Estimated by a model fitted to DFT

Fm-3m ScS(100) with a P4/mmm TaRu(110) overlayer by ML-r2SCAN+rVV10 → work of separation 2.1 J/m²
Pm-3m HoMg(100) on Pmmn Cu3Al(001) by ML-r2SCAN+rVV10 → work of separation 2.8 J/m²
Sr(001) on SnO2(110) (rutile structure) by ML-r2SCAN+rVV10 (remark: this method failed a lab check: a work of adhesion's change between two substrates) → work of separation 2.5 J/m²
Pm-3m VTc(111) on P63mc ZnS(10-10) by ML-r2SCAN+rVV10 (remark: this method failed a lab check: work of separation) → work of separation 2 J/m²
R-3m LiCoO2(10-14) with a Pnma PtSi(100) overlayer by ML-r2SCAN+rVV10 (remark: this method failed a lab check: work of separation) → work of separation 2.2 J/m²
P6_3/mmc Ta2GaC(0001) with an Im-3m Fe(110) overlayer by ML-r2SCAN+rVV10 → work of separation 5.3 J/m²
P6_3/mmc AgAlO2(10-10) with a Pm-3m TlBr(110) overlayer by ML-r2SCAN+rVV10 → work of separation 0.6 J/m²
P63/mmc Ho(0001) on Cmcm NbB(010) by ML-r2SCAN+rVV10 → work of separation 3.7 J/m²